A machine-learned model estimated all of the following values to approximate the stated functional; they are not calculations or measurements. Some random noise has been added.

Based on surrogate HSE06, the pairing energy for neutral pair from neutral constituents (energy cost of separating the pair) for Cu on B's site next to O on N's site in h-BN (P63/mmc) is estimated at 5.5 eV.
Estimated binding energy (positive if bound) for neutral pair from neutral constituents for a defect pair of cobalt at an interstitial site and ruthenium at an interstitial site (Co_i–Ru_i) in InP (surrogate HSE06): 1.7 eV.
With exchange and correlation described by surrogate HSE06, the defect-defect binding energy for the iron adatom as a nearest neighbour of an adsorbed carbon atom in MoS₂ monolayer (remark: all defects neutral) is 1.8 eV.
The surrogate HSE06 data give the E_bind (energy cost of separating the pair) for neutral defects for a Zn atom occupying an Y lattice site next to a Ge atom occupying an Y lattice site (Zn_Y–Ge_Y) in C-type Y₂O₃ as 4.6 eV.
Here the association energy for neutral pair from neutral constituents (positive if bound) for Bi on O's site next to Cd on In's site in bixbyite In2O3 (Ia-3) is given by surrogate HSE06 as 1.77 eV.
If you need the binding energy (positive if they attract) (between neutral defects) for a pair made of an In-for-Ga substitution and an Y-for-Ga substitution in GaN, surrogate HSE06 gives 0.37 eV.
For a Ru–vacancy defect pair (Ru_Al–V_N) in aluminium nitride (AlN), the binding energy (positive if they attract) (between neutral defects) expected from surrogate HSE06 is 2.17 eV.
